Ca2Co36Pd13AuN10 [P-6c2] by ML-HSE06 → predicted VBM–CBM gap 0.00 eV
Ga₂₃Ge₂As₁₂P₁₁ [P3m1, No. 156] by ML-HSE06 → predicted VBM–CBM gap 0.84 eV